Rough figures, taken from calculations and perturbed at random

- zinc-blende AlAs, Sc(Al) diffusing via V(Al), q = -3: approximate r2SCAN migration energy (in all three dimensions) 1.78 eV
- monoclinic ZrO2, interstitial Ni [+2]: approximate HSE06 (remark: At the highest saddle the closed shell isn't the lowest electronic state; If the spin changes on the way, to 2 unpaired electrons, the barrier in r2SCAN could be as low as 3.06 eV; If the spin changes on the way, to 2 unpaired electrons, the barrier in HSE06 could be as low as 2.79 eV) hopping barrier for long-range diffusion (within the (1 0 0) plane) 3.46 eV
- HfZrO4, Pd_int(+2), ordered ferroelectric: approximate HSE06 migration barrier (along [1 0 0]) 2.22 eV
- SrTiO3 (I4/mcm), sodium migration by the interstitial mechanism, tetragonal, charge +1: approximate r2SCAN kinetic barrier to long-range diffusion (in all three dimensions) 1.12 eV
- CaF2 (Fm-3m), In migration by the interstitial mechanism, fluorite-type, charge +3: approximate r2SCAN (remark: r2SCAN's barrier changed by -0.52 eV from the smaller supercell to the larger, so it may not be converged in the cell's size; In r2SCAN a form with the displaced host atom further from the guest, or the host further rearranged, lies up to 0.4 eV below the lowest compact form; The lowest form's or the saddle's largest moves, in the smaller cell and then in HSE06, add up to over 0.8 Å, so HSE06's value is less sure) migration enthalpy (in all three dimensions) 2.34 eV
- TiO2 (P42/mnm), Y substituting Ti and migrating via a Ti vacancy, q = -5, rutile: approximate r2SCAN (remark: The guest and the vacancy have formal charges of one sign, so they may repel, and be kept together only by the definition) hopping barrier for long-range diffusion (along [0 0 1]) 1.84 eV
- LiTaO3 (R3c), F migration by the interstitial mechanism, rhombohedral, charge -1: approximate HSE06 rate-limiting migration barrier (in all three dimensions) 0.84 eV
- Al2O3 (R-3c), -1 state of Au_int, corundum: approximate r2SCAN (remark: In r2SCAN a form with the displaced host atom further from the guest, or the host further rearranged, lies up to 0.1 eV below the lowest compact form) migration barrier (in all three dimensions) 0.96 eV
- Nb (Im-3m), Nb-site Pt with an adjacent Nb vacancy, bcc: approximate r2SCAN migration enthalpy (in all three dimensions) 1.65 eV
- Ir (Fm-3m), Au_Ir + V_Ir complex, fcc: approximate r2SCAN diffusion barrier (in all three dimensions) 2.6 eV
- AlN, Zn substituting Al and migrating via a Al vacancy, q = -4, wurtzite: approximate r2SCAN (remark: The guest and the vacancy have formal charges of one sign, so they may repel, and be kept together only by the definition) rate-limiting migration barrier (within the (0 0 1) plane) 2.05 eV
- SiGe (F-43m), Mn interstitial in the +1 charge state, ordered zinc-blende, unpaired electrons: 4: approximate r2SCAN kinetic barrier to long-range diffusion (in all three dimensions) 0.74 eV
- SnO2 (P42/mnm), Au in interstitial configuration carrying total charge +1, rutile: approximate r2SCAN kinetic barrier to long-range diffusion (along [0 0 1]) 0.65 eV
- polar orthorhombic HfO2, Sn(i) with charge +4: approximate r2SCAN (remark: r2SCAN's barrier changed by +0.41 eV from the smaller supercell to the larger, so it may not be converged in the cell's size) energy barrier for diffusion (excluding formation) (along [0 0 1]) 2.47 eV
- zinc-blende ZnS, substitutional Na on the Zn sublattice diffusing with a Zn vacancy with charge -3: approximate HSE06 (remark: The guest and the vacancy have formal charges of one sign, so they may repel, and be kept together only by the definition; In r2SCAN a form with the empty site further from the guest, or the host further rearranged, lies up to 0.3 eV below the lowest compact form; The r2SCAN search in 216 sites also met a path whose top is at only about 0.9 eV) migration barrier (in all three dimensions) 1.34 eV
- silicon, diffusing F interstitials in the -1 charge state: approximate r2SCAN diffusion barrier (in all three dimensions) 0.34 eV